Estimated by a model fitted to DFT

sphalerite-type CdTe, nearest-neighbor pair of a Cd_i interstitial and silicon in place of one cadmium atom by surrogate HSE06 (remark: shallow levels aren't counted) → transition level for +2/+1 relative to the VBM 1.46 eV
MoS2, O in interstitial configuration carrying total charge -2, bulk 2H by ML-predicted r2SCAN → migration energy 1.59 eV
Cu2O [Pn-3m], nearest-neighbour pair of substitutional Na on the Cu site and In occupying one Cu site by ML-HSE06 → energy gain upon In_Cu(0) + Na_Cu(0) → In_Cu–Na_Cu(0) 0.06 eV
monoclinic HfO2, +3 state of Co in interstitial configuration by ML-r2SCAN → migration barrier 3.67 eV